formula	space group	functional	estimated E$_{gap}$ [eV]
Sc$_{4}$Zn$_{2}$SbN$_{3}$O$_{2}$	P1	ML-HSE06 hybrid DFT	0.9
beryllium aluminum vanadium oxide (BeAl$_{2}$VO$_{6}$)	P2$_{1}$/c	ML-HSE06 hybrid DFT	2.9